Output of a DFT surrogate for possibly hypothetical materials

Formula & Space group & System & Method & Remark & Result \\
\hline
orthorhombic NaPbScO4 & #26 & - & ML-r2SCAN & - & energy of formation -2.22 eV per atom \\
monoclinic LaZn13InTe3Se12 & #11 & - & ML-r2SCAN+rVV10 & - & mean electron mass 0.43 electron masses \\
bilayer MgIn2Se4 & - & - & ML-r2SCAN+rVV10 & this method failed a lab check & work of separation 0.256 J/m² \\
orthorhombic DyInS3 & #62 & - & ML-r2SCAN & - & static permittivity 21.9 \\
amorphous Ta0.53Zr0.27La0.2O2.17 & - & - & ML-r2SCAN & a learned potential made the glass & static dielectric constant 21.2 \\
TaON(100) [P21/c] on a ZnTe(100) [F-43m] substrate, lattice match 2 & - & - & ML-r2SCAN+rVV10 with HSE06 band edges & - & valence offset (film less substrate) -2.58 eV \\
GaAs0.1875P0.25Sb0.5625/In0.125Al0.875As0.9375P0.0625 on AlP(110) & - & - & ML-HSE06 + SOC & this method failed a lab check & electron barrier from the first layer into the second -0.10 eV \\
monoclinic La2MnCo7B3 & #12 & - & ML-r2SCAN & - & energy of formation -0.16 eV per atom \\
Bi(0001) contact to monolayer MoSe2 & - & - & ML-r2SCAN+rVV10 with HSE06 band edges & this method failed a lab check & electron barrier 0.30 eV \\
cubic barium nickel tungstate (Ba2NiWO6) & #225 & (110) surface & ML-RPBE & - & adsorption energy of OH by RPBE 0.45 eV \\
amorphous W0.5As0.31B0.19 & - & - & ML-r2SCAN & a learned potential made the glass & formation energy 0.17 eV/atom \\
KTa0.25Nb0.75O3/LaAl0.75In0.25O3 on BaHf0.25Ti0.75O3(001) & - & - & an ML model of a dielectric-dependent hybrid + SOC & this method failed a lab check & electron barrier from the first layer into the second 3.02 eV \\
triclinic SmMn6AlSi3Sn & #1 & - & ML-r2SCAN & - & shear modulus 61 GPa \\
Ba5Sc4TiCu6Ag4 & Cmmm & - & ML-r2SCAN & - & shear modulus 14.7 GPa \\
monolayer MoSe2 on NiSi2(111) & - & - & ML-r2SCAN+rVV10 with HSE06 band edges & this method failed a lab check & electron barrier 0.70 eV \\
melt-quenched amorphous (SnO2)0.678(In2O3)0.13(SiO2)0.102(HfO2)0.09 & - & - & ML-r2SCAN+rVV10 & a learned potential made the glass & density 6.53 g/cm³ \\
InGaAs (43.75% In)–In0.25Al0.125Ga0.625As0.125Sb0.875 heterointerface (substrate: InAs0.9375Sb0.0625(110)) & - & - & ML-HSE06 + SOC & this method failed a lab check & hole barrier from the first layer into the second -0.38 eV \\
cubic strontium selenide (SrSe) & #225 & P_Sr & ML-HSE06 & further charges may be stable & transition level above valence band (+1/0) 1.73 eV \\
triclinic BaMnAl3Ga3Ge2 & #2 & - & ML-r2SCAN & - & resistivity at 300 K 62 μΩ cm \\
monoclinic RbCoS2 & #14 & - & ML-r2SCAN & - & mean electron mass 4.6 electron masses \\
TlW on amorphous ZrO2 & - & - & ML-r2SCAN & a learned potential made the glass & unrelaxed work of separation 0.53 J/m² \\
Im-3m W(100) on I4/mmm RbAgO(101) & - & - & ML-r2SCAN+rVV10 with HSE06 band edges & this method failed a lab check & electron barrier 0.64 eV \\
amorphous Se0.37Sb0.27Ga0.25Te0.11 & - & - & ML-r2SCAN+rVV10 & a learned potential made the glass & density 5.29 g/cm³ \\
rhombohedral sodium yttrium carbonate (NaY(CO3)2) & #148 & - & ML-r2SCAN & - & mean electron mass 1.39 electron masses \\